Estimates for ideal, clean interfaces

hexagonal AuSn(10-10)/tetragonal Ba2ZrO4(001) | ML-r2SCAN+rVV10 (remark: this method failed a lab check: work of separation) | separation work 0.97 J m⁻²
rock-salt TbTe(100)/zinc-blende ZnTe(100) | ML-r2SCAN+rVV10 (remark: this method failed a lab check: work of separation) | separation work 0.93 J m⁻²
CdSb-type ZnAs(010)/cubic SrTiO3(110) | ML-r2SCAN+rVV10 | separation work 0.73 J m⁻²
Pnma CoB(110) on Pnma IrGe(101) | ML-r2SCAN+rVV10 | separation work 3.6 J m⁻²
rhombohedral Sb(0001)/pyrochlore Bi2Ir2O7(100) | ML-r2SCAN+rVV10 | separation work 0.59 J m⁻²
tetragonal CoPt(001)/zinc-blende AlSb(110) | ML-r2SCAN+rVV10 (remark: this method failed a lab check: work of separation) | separation work 2.63 J m⁻²
cubic Cu3Au(111)/cubic SnF3(100) | ML-r2SCAN+rVV10 (remark: this method failed a lab check: work of separation) | separation work 0.5 J m⁻²
cubic Yb(100)/orthorhombic Zr3AlN(001) | ML-r2SCAN+rVV10 | separation work 1.93 J m⁻²
hexagonal Ti(0001)/tetragonal CaHCl(001) | ML-r2SCAN+rVV10 (remark: this method failed a lab check: work of separation) | separation work 0.59 J m⁻²
Fm-3m NdSe(100) on P63/mmc MgMoN2(0001) | ML-r2SCAN+rVV10 (remark: this method failed a lab check: work of separation) | separation work 1.46 J m⁻²
Fm-3m ScAs(100) on Ibam SiSe2(010) | ML-r2SCAN+rVV10 (remark: this method failed a lab check: work of separation) | separation work 0.32 J m⁻²
tetragonal FePt(101)/thortveitite-type In2Si2O7(110) | ML-r2SCAN+rVV10 (remark: this method failed a lab check: work of separation) | separation work 1.35 J m⁻²